Approximate values: calculated results with some random noise added.

For the hole barrier of Si(001) contacted by La5Si3, with interfacial Ag (remark: this method failed its lab check), approximate r2SCAN with HSE06 band edges yields about 1.1 eV.
For the Im-3m Cr(100)/F-43m AlP(110) interface (remark: this method failed a lab check: a barrier's change between two metals on one substrate), approximate r2SCAN+rVV10 with HSE06 band edges gives the hole barrier as about 1.2 eV.
The migration barrier (in all three dimensions) obtained with approximate HSE06 for S(i) migration in anatase TiO2 (I41/amd, tetragonal, +2 charge state) is about 1.0 eV.
The approximate r²SCAN result for the transition level above valence band (-1/-2) of Si-site Mg in 4H-SiC is about 0.3 eV.
Approximate r2SCAN+rVV10 with HSE06 band edges hole barrier from the lower sheet into the upper for the 2D heterostructure Bi2Te2S/PtSeS (remark: this method failed a lab check: barrier for holes): about -0.88 eV.
The predicted shift of the electron barrier for the Ga-on-Si defect in atomic layer 3 (site 1, next to 4 Si atoms) of the Si/amorphous Ti0.33Si0.67 junction, sample 1, using approximate r2SCAN (VASP, relaxed), is about 0.50 eV.
With approximate r2SCAN+rVV10 with HSE06 band edges, the valence offset (film less substrate) for Fm-3m LaP(100) covered by I-42d AgInS2(101) is about -1.25 eV.
The short answer is that the approximate HSE06 + SOC hole barrier from the first layer into the second for Hg0.0625Zn0.9375S0.375Te0.625/Cd0.5625Mg0.4375S0.6875Te0.3125 on InP(001) is about 0.41 eV.
The approximate r²SCAN lowest energy found relative to the nearest pair (charge -3, 5.02 Å apart) for O-site F next to a Zr vacancy defect in baddeleyite (ZrO2) (remark: F_O–v_Zr can rearrange into a lower defect) is about 0.99 eV.
For the transition level above valence band (+1/0) of In-site Mg next to an In vacancy defect in cubic In2O3 (remark: the host may rearrange around Mg_In–v_In(+1)), approximate PBE0 yields 1.1 eV.
Method: approximate r²SCAN; property: segregation energy (from the interior of Si0.5Ge0.5); structure: boron substituted for germanium or silicon at the interface of Si0.5Ge0.5 grown on Si(111) (impurity sheet density 1.95×10¹⁴ cm⁻²) (remark: the alloy is an ordered stand-in); value: about 0.1 eV.
For Y-site Ca next to O-site N in bixbyite Y2O3, the transition level above valence band (+2/+1) at the approximate r²SCAN level of theory is about 1.40 eV.
In the approximate HSE06 + SOC description of the P-on-Si defect in atomic layer 5 (site 1, next to 4 Si atoms) of the Si/amorphous Ti0.50Si0.50 junction, sample 3, the shift of the electron barrier is about -0.7 eV.
System: Mn(i) migration in rutile GeO2 (P42/mnm, tetragonal, +1 charge state, unpaired electrons: 4) (remark: At the lowest form or the saddle a carrier is only weakly bound, and spreads over much of the supercell); functional: approximate r²SCAN; upper bound on the migration barrier (in all three dimensions): 1.66 eV.
Our approximate r²SCAN estimate of the lowest energy found relative to the nearest pair (charge -3, 4.18 Å apart) for Mg on Hf's site next to N on O's site in HfO2 (Pca21) is about -0.52 eV.
If you need the activation energy of diffusion for Ti migration by the vacancy mechanism in Ru (P63/mmc, hcp, on Ru's site, paired with a vacancy of Ru), approximate r²SCAN gives about 5.38 eV.
[approximate r2SCAN+rVV10 with HSE06 band edges] The conduction offset (film less substrate) for I4/mmm Ba2ZnN2(001) covered by Pnma LaYO3(100) is 2.8 eV.
